Calculated results with some random noise added

## TiO2, S atom at an interstitial site, q = +2, anatase
approximate HSE06 results
migration barrier (in all three dimensions): 1.27 eV